All results below come from a machine-learned surrogate that estimates what the named method would give; none is a calculation or measurement. Some random noise has been added.

In the case of Se substituting for Ge in the first coordination shell of Cd at a site normally held by Si in SiGe, the association energy (energy released on pairing, with all species neutral) from estimated HSE06 is about 2.2 eV.
Here the binding energy (energy released when two neutral defects form a neutral pair) for the Nb interstitial next to a single S atom replacing Si in silicon is given by estimated HSE06 as about 1.1 eV.
For germanium with the Nb_Ge substitutional defect sitting right next to interstitial Ni (remark: all defects neutral), the defect-defect binding energy expected from estimated HSE06 is 2.13 eV.
Result for the Na interstitial added to a dopant-vacancy complex of composition PV in Ge (Fd-3m), estimated HSE06 level, interstitial detachment energy (cost of moving the added interstitial far from the cluster, all species neutral): 2.0 eV.
In this work, the incremental interstitial binding energy for the complex formed when an interstitial Li atom joins a single Al3V defect in Ge (Fd-3m) (remark: all defects neutral) at the estimated HSE06 level is about 1.01 eV.
Turning to the nearest-neighbour pair of Sb substituting for Si and Sr on the Ge sublattice in SiGe, ordered as zinc blende (the real alloy is random) (remark: all defects neutral), the estimated HSE06 binding energy amounts to about 1.59 eV.
We consider an interstitial Zn atom held at a vacancy whose nearest neighbours include two Be in Ge (Fd-3m), for which the estimated HSE06 interstitial binding energy (relative to the existing neutral cluster and a distant neutral interstitial, positive if bound) is about 3.5 eV.
The estimated HSE06 number for the complex binding energy (sum of the two neutral formation energies minus that of the neutral pair) of the Fe interstitial next to a single Al atom replacing Ge in SiGe, ordered as zinc blende (the real alloy is random) is about 1.8 eV.
In the estimated HSE06 description of Hf at a site normally held by Ge directly beside substitutional S in germanium, the neutral-state binding energy is 1.9 eV.
Q: What is the estimated HSE06 binding energy (cost of moving the two defects far apart, all species neutral) for the nearest-neighbour pair of Cr at an interstitial site and the Cl_Si substitutional defect in silicon? A: about 2.0 eV.
The entry for an interstitial Ni atom attached to the vacancy-centred As3V cluster in Si (Fd-3m) records the estimated HSE06 interstitial detachment energy (cost of moving the added interstitial far from the cluster, all species neutral) as 2.9 eV.
Going by estimated HSE06, the incremental binding energy (separate cluster and interstitial minus the combined complex, all neutral) for a vacancy whose nearest neighbours include four Al in germanium with a single Mn interstitial attached should be 2.58 eV.
Applied to Na at a site normally held by Ge paired with one Ga atom in place of a host Si atom at nearest-neighbour distance in SiGe, ordered as zinc blende (the real alloy is random), estimated HSE06 gives the pair binding strength (energy by which the neutral pair lies below its separate neutral constituents) as about 0.9 eV.
Evaluating the incremental binding energy (separate cluster and interstitial minus the combined complex, all neutral) for an interstitial Cl atom bound to a vacancy with four N on neighbouring lattice sites in Ge with estimated HSE06 gives about 2.9 eV.
The estimated HSE06 number for the incremental binding energy (separate cluster and interstitial minus the combined complex, all neutral) of the defect in Ge (Fd-3m) made by adding one Cl atom in an interstitial position to a cluster of two Zn substituted next to a vacancy is 3.9 eV.
The neutral-pair binding energy (positive when the pair is more stable than its separate neutral parts) for an interstitial Ta atom as a nearest neighbour of the Na_Ge substitutional defect in SiGe, ordered as zinc blende (the real alloy is random), according to estimated HSE06, is 2.83 eV.
Within estimated HSE06, the pair dissociation energy (energy needed to split the neutral pair into isolated neutral defects) for the 1NN complex of interstitial Fe with one N atom in place of a host Ge atom in SiGe, ordered as zinc blende (the real alloy is random) comes to 2.44 eV.
